Estimated by a model fitted to DFT

| formula | functional | remark | work of separation per unit area [J m⁻²] |
|---|---|---|---|
| Ti2GaC(0001)/CrSBr(001) stack | ML-predicted r²SCAN+rVV10 | this method failed a lab check: work of separation | 1 |
| P-6m2 MoP(10-11) on P63/mmc Tl(0001) | ML-predicted r²SCAN+rVV10 | - | 1.9 |
| NiF2(101)/WS2(0001) stack | ML-predicted r²SCAN+rVV10 | - | 0.3 |
| B6P(0001)/SrZnO2(001) stack | ML-predicted r²SCAN+rVV10 | - | 2.9 |